Surrogate-model predictions

According to ML-estimated HSE06, a nearest-neighbor pair of a Li atom at an interstitial site and Se in place of one As atom in zinc-blende GaAs has a fixed-charge binding energy (q = 0) of -0.12 eV.
At the surrogate HSE06 level, the 1NN complex of P substituting for Si with a single Se atom replacing C in 4H-SiC (P63mc) (remark: shallow levels aren't counted) shows a position of the +1/0 level above the VBM of 3.11 eV.
According to ML-predicted HSE06, a complex of Ba replacing a Ga atom and a Co_i interstitial in β-Ga2O3 (C2/m) (remark: shallow levels aren't counted) has a ε(+2/+1) measured down from the conduction band edge of 3.53 eV.
At the ML-estimated HSE06 level, Br(i) with charge -1 in SnO2 (P42/mnm) (rutile) shows a migration energy of 0.36 eV.
According to estimated r2SCAN, W interstitial with charge +4 in AlAs (F-43m) (zinc-blende) has a migration barrier of 1.9 eV.
At the ML-HSE06 level, a nearest-neighbor pair of a Cl_i interstitial and Cd in place of one Be atom in wurtzite BeO shows a binding energy associated with Cd_Be(-2) + Cl_i(-1) → Cd_Be–Cl_i(-3) of 0.71 eV.
According to estimated HSE06, the Ga_Si-Cu_i complex in zircon-type ZrSiO4 has a complex binding energy for total charge +1 of 1.15 eV.
At the ML-HSE06 level, the nearest-neighbour configuration of Pt at a site normally held by Si and the Cr interstitial in diamond cubic Si (Fd-3m) shows a stabilization energy of the pair in Pt_Si(0) + Cr_i(+1) → Pt_Si–Cr_i(+1) of 0.85 eV.
According to estimated HSE06, a nearest-neighbor pair of tantalum substituting for aluminum and a S_O substitution in θ-Al2O3 (remark: shallow levels aren't counted) has a transition level for +4/+2 relative to the VBM of 0.42 eV.
At the estimated HSE06 level, an extra, interstitial Li atom beside a F interstitial in monoclinic ZrO2 (P21/c) (remark: shallow levels aren't counted) shows a transition level for +1/0 relative to the VBM of 1.08 eV.
According to ML-predicted HSE06, the As_Zr-Ga_Zr complex in HfZrO4 (Pc) (an ordered alloy) has a defect-pair binding energy for As_Zr(+1) + Ga_Zr(+1) → As_Zr–Ga_Zr(+2) of 0.37 eV.
According to estimated HSE06, a complex of a single Hf vacancy and N at an interstitial site at nearest-neighbour separation in m-HfO2 has a binding energy (positive if they attract) (v_Hf(-1) + N_i(+2) → v_Hf–N_i(+1)) of 4.51 eV.
At the ML-estimated r2SCAN level, Se(O) diffusing via V(O) carrying total charge +2 in TiO2 (P42/mnm) (rutile) shows a kinetic barrier to long-range diffusion of 1.81 eV.
According to estimated HSE06, C on Si's site next to Re on Si's site in sinoite (Si2N2O) has an equilibrium binding energy at mid-gap of 0.65 eV.
At the ML-predicted HSE06 level, a manganese atom occupying a gallium site next to a Re_Ga substitution in wurtzite GaN shows a binding energy (positive if they attract) (between neutral defects) of 1.88 eV.
According to ML-predicted r2SCAN, Sn(i) [+4] in LiTaO3 (rhombohedral) has a migration enthalpy of 2.86 eV.